# ML estimates for possibly hypothetical materials (not first-principles results)

We ran ML-r2SCAN+rVV10 with HSE06 band edges on the PrBr3(10-11)/NaF(100) heterojunction (remark: 4f levels left out) and found that its valence-band offset (PrBr3 minus NaF) is 1.1 eV. We ran ML-HSE06 on InAl3S4 [P2/m] and found that its estimated band gap is 2.2 eV. When O in Al at 500 K is calculated with ML-r²SCAN, the grain-boundary segregation free energy ΔG_seg is -0.3 eV. We ran ML-r2SCAN+U on trigonal KMgNiAtO6 [#149] (remark: without LO-TO splitting) and found that its highest-frequency Γ mode without LO–TO splitting is 640 cm⁻¹. We ran ML-r2SCAN+rVV10 on monoclinic Mg2HgCd2Se5 [#5] (temperature: 300) and found that its lattice contribution to the thermal conductivity at 300 K (directional average, single isotope per element, r2SCAN + BTE) is 1.4 W m⁻¹ K⁻¹. When the (10-11) face of rhombohedral ThHf4C5 [#166] is calculated with ML-BEEF-vdW, on RPBE's structures, the adsorption energy ΔE_H calculated with the BEEF-vdW functional is -0.9 eV. We ran ML-r2SCAN+rVV10 on K2Pb3(CO3)3F2 [P-1] and found that its heat of formation is -1.9 eV atom⁻¹. When the (11-1) surface of Zr13Zn2 [P-1] is calculated with ML-r²SCAN, the work function Φ is 3.6 eV.